Estimates, from a fitted model

Columns: ML-estimated formation enthalpy [eV atom⁻¹]; ML-estimated shear modulus [GPa]; ML-estimated thermal conductivity [W/(cm K)]; ML-estimated bulk modulus B [gigapascals]
Li3W5 is 0.17 66 0.336 139
SiWO4 is -2.5 94 0.089 170
Sr5Hf3F22 (No. 18) is -4.2 32.1 0.0158 64
Ce2MnP3 is -1.4 49.7 0.0290 86
CdPt3S6 is -0.43 32.1 0.065 79
ScOI (R-3m) is -2.8 25.2 0.0394 41.6
Rb2Ga4S7 is -1.2 14.8 0.0142 25.3
Ba0.5Ni0.5K2O2 is -1.7 17.9 0.0124 42.6